Gd2.99Pb0.01Fe5O12 is known to have a room-temperature ML-estimated room-temperature thermal conductivity of 3.6 W/(m K).
Ag0.9Cu0.1Se is described by an ML-estimated total thermal conductivity of 0.50 W/(m K).
Exercise 4. Use the fact that the ML-estimated heat conductivity of SiSb0.75O0.25 is 2.9 W/m·K.
Example 2.3. Ca2Ge0.68Si0.32 has an ML-estimated thermal conductivity k of 1.25 W/(m K).
Room-temperature ML-estimated total thermal conductivity of Cu0.45Ag0.5In0.9Al0.1Te2 (I-42d): 1.45 W m⁻¹ K⁻¹
fwiw the ML-estimated thermal conductivity λ of CdTa4As8 is 45 W/(m K)
Na0.06CaK0.94F3? ML-estimated thermal conductivity is 0.0264 W/(cm K).